* W3Ti2B6 (space group Cmmm), (131) surface: ML-r²SCAN surface energy σ 2.85 J/m²
* Na2Zn2O3 (space group P43212), (100) surface: ML-r²SCAN surface energy σ 0.84 J/m²
* Sn4W3Ta2Ti (space group R-3m), (10-10) surface: ML-r²SCAN surface energy σ 1.50 J/m²
* Hf2GaO4 (space group Imm2), (100) surface: ML-PBEsol surface energy σ 0.79 J/m²
* NaTb2Te3 (space group C2/m), (11-1) surface: ML-r²SCAN surface energy σ 0.43 J/m²
* nickel monosulfide (NiS) (space group P6222), (20-23) surface: ML-r²SCAN surface energy σ 0.76 J/m²
* Co3Mo2 (space group I4/mmm), (001) surface: ML-r²SCAN surface energy σ 2.66 J/m²
* Ga3Y (space group Pm-3m), (111) surface: ML-r²SCAN surface energy σ 0.85 J/m²
* La5AsTe3I (space group I4mm), (001) surface: ML-r2SCAN+rVV10 surface energy σ 0.43 J/m²
* FrGaTe2 (space group I4/mcm), (101) surface: ML-r2SCAN+rVV10 surface energy σ 0.31 J/m²
* KFe2AgTe4 (space group I-42m), (213) surface: ML-r2SCAN+rVV10 surface energy σ 0.38 J/m²
* In2Ca3P4 (space group C2/c), (10-1) surface: ML-r²SCAN surface energy σ 0.62 J/m²